# ML estimates for possibly hypothetical materials (not calculations)

AgMgGaS3 (Cm), (010) surface by ML-r2SCAN => VBM depth below vacuum 6.0 eV